ML estimates for possibly hypothetical materials.

Calculations on InAs0.625Sb0.375/Al0.125Ga0.875Sb on InAs0.25P0.75(110) with ML-HSE06 with spin–orbit coupling (remark: this method failed a lab check) yield an electron barrier from InAs0.625Sb0.375 into Al0.125Ga0.875Sb of 0.7 eV.
Calculations on the (061) surface of HfV2Ge6Au (space group Cmcm) with ML-LDA yield an E_vac − E_F of 4.7 eV.
With ML-r²SCAN, we obtain for NASICON-type AgSn2(PO4)3 an effective mass of electrons of 0.4 m0.
Calculations on a-MgGaTeSe (atomic ratio Mg:Ga:Te:Se = 16:9:51:24) with ML-HSE06 (remark: a learned potential made the glass) yield an estimated band gap excluding tail states of 1.6 eV.